ML estimates for real and hypothetical materials

ML-r2SCAN with hybrid band edges gives a-La₀.₈Sc₀.₂O₁.₅ on 4H-SiC (remark: a learned potential made the glass; this method failed a lab check) an electron barrier of 0.21 eV. ML-r2SCAN with hybrid band edges gives amorphous Hf2Y2O7 on InAlAs2 (remark: a learned potential made the glass; this method failed a lab check) an electron barrier of 1.87 eV.